Estimated by a model fitted to DFT

Task: estimate the surrogate r2SCAN+rVV10 result for P213 RhSi(110) on P63/mmc Er(0001).
Answer: work of separation 3.66 J/m²

Task: estimate the surrogate r2SCAN+rVV10 result for Pbca PdSe2(001) on Amm2 BaTiO3(100).
Answer: work of separation 0.68 J/m²